These calculated values have been blurred a little, so none is exact

* HfZrO4, Ca interstitial, q = +2, ordered ferroelectric: approximate r2SCAN (remark: r2SCAN's barrier changed by +0.34 eV from the smaller supercell to the larger, so it may not be converged in the cell's size) migration enthalpy (along [1 0 0]) 2.3 eV
* rhombohedral LaAlO3, mobile interstitial As with charge +3: approximate r2SCAN (remark: At the highest saddle the closed shell isn't the lowest electronic state) migration barrier (in all three dimensions) 1.58 eV
* GaAs (space group F-43m), migration of interstitial Ca, zinc-blende, charge +2: approximate HSE06 diffusion barrier (in all three dimensions) 1.49 eV
* wurtzite BeO, S_int in charge state +2: approximate r2SCAN hopping barrier for long-range diffusion (along [1 1 0]) 0.67 eV
* quartz-type GeO2, -1 state of interstitial Cl: approximate HSE06 migration enthalpy (along [0 0 1]) 0.05 eV
* BAs (space group F-43m), migration of interstitial molybdenum, zinc-blende, charge 0: approximate r2SCAN (remark: In r2SCAN the search met a form with two or more host atoms on other elements' sites, 2.7 eV under the path's top) diffusion barrier (in all three dimensions) 3.4 eV
* Y3Al5O12 (space group Ia-3d), +3 state of interstitial Fe, garnet, unpaired electrons: 5: approximate r2SCAN migration energy (in all three dimensions) 0.4 eV
* HfO2 (space group P21/c), S substituting O and migrating via a O vacancy, q = 0, monoclinic: approximate r2SCAN long-range migration barrier (within the (1 0 0) plane) 2.79 eV
* Cu (space group Fm-3m), W migration by the vacancy mechanism, fcc, on Cu's site, paired with a vacancy of Cu: approximate r2SCAN migration energy (in all three dimensions) 0.8 eV
* SnO2, P_i, q = +5, rutile: approximate r2SCAN (remark: r2SCAN's barrier changed by +0.60 eV from the smaller supercell to the larger, so it may not be converged in the cell's size) long-range migration barrier (along [0 0 1]) 1.46 eV
* SiC (space group P63mc), interstitial Ni carrying total charge 0, 4H: approximate r2SCAN long-range migration barrier (within the (0 0 1) plane) 1.62 eV
* InP (space group F-43m), Mg migration by the interstitial mechanism, zinc-blende, charge +2: approximate HSE06 migration energy (in all three dimensions) 0.94 eV
* WSe2 (space group P63/mmc), interstitial P diffusion, bulk 2H, charge +1: approximate HSE06 (remark: r2SCAN's barrier changed by +0.12 eV from the smaller supercell to the larger, so it may not be converged in the cell's size; At the lowest form or the saddle a carrier is only weakly bound, and spreads over much of the supercell) diffusion barrier (within the (0 0 1) plane) 1.43 eV
* ZnO (space group P63mc), lithium migration by the interstitial mechanism, wurtzite, charge +1: approximate HSE06 long-range migration barrier (along [0 0 1]) 0.88 eV
* Y2O3 (space group Ia-3), La on the Y site paired with a Y vacancy, q = -3, bixbyite: approximate HSE06 diffusion barrier (in all three dimensions) 3.01 eV
* GaN (space group P63mc), migration of interstitial Mg, wurtzite, charge +2: approximate r2SCAN long-range migration barrier (in all three dimensions) 1.76 eV
* CaF2 (space group Fm-3m), interstitial P atom with charge +5, fluorite-type: approximate HSE06 (remark: 7 of the search's elastic bands or relaxations gave no result, which could hide a lower path; In r2SCAN a form with the displaced host atom further from the guest, or the host further rearranged, lies up to 0.1 eV below the lowest compact form; In r2SCAN the search met a form with two or more host atoms on other elements' sites, 2.6 eV under the path's top) kinetic barrier to long-range diffusion (in all three dimensions) 2.87 eV
* ordered crystalline IGZO, interstitial vanadium diffusion, charge state +2, unpaired electrons: 3: approximate r²SCAN (remark: In r2SCAN a form with the displaced host atom further from the guest, or the host further rearranged, lies up to 0.3 eV below the lowest compact form; At the lowest form or the saddle a carrier is only weakly bound, and spreads over much of the supercell) migration barrier along [0 1 0] 1.01 eV
* C, Ga_C with a neighbouring V_C with charge -2, diamond-cubic, unpaired electrons: 1: approximate HSE06 (remark: r2SCAN's barrier changed by -0.39 eV from the smaller supercell to the larger, so it may not be converged in the cell's size) migration barrier (in all three dimensions) 8.68 eV
* Si2N2O (space group Cmc21), Mn migration by the interstitial mechanism, orthorhombic, charge 0, unpaired electrons: 3: approximate r2SCAN (remark: In HSE06 the form with 5 unpaired electrons is 0.12 eV lower, and its own barrier is 0.47 eV) energy barrier for diffusion (excluding formation) (along [0 0 1]) 0.97 eV
* α-Al2O3, diffusing Ni interstitials carrying total charge +2, unpaired electrons: 2: approximate r2SCAN (remark: By the program's test, r2SCAN's top is a crossing of two electronic states, and not a smooth saddle) rate-limiting migration barrier (in all three dimensions) 3.5 eV
* Si (space group Fd-3m), S migration by the vacancy mechanism, diamond-cubic, on Si's site, paired with a vacancy of Si, charge +1, unpaired electrons: 1: approximate r2SCAN (remark: The lowest form's or the saddle's largest moves, in the smaller cell and then in HSE06, add up to over 0.8 Å, so HSE06's value is less sure) migration energy (in all three dimensions) 1.49 eV
* ZrO2 (space group P21/c), migration of interstitial Pt, monoclinic, charge +2: approximate r2SCAN diffusion barrier (along [1 0 1]) 3.98 eV
* Si3N4 (space group P63/m), migration of interstitial manganese, β-phase, charge 0, unpaired electrons: 3: approximate r2SCAN migration barrier (along [0 0 1]) 0.02 eV